{"formula": "triclinic Ta7Sc8PbC16(101) surface", "sg": "P-1", "xc": "ML-r2SCAN", "surface energy [J/m²]": 1.46}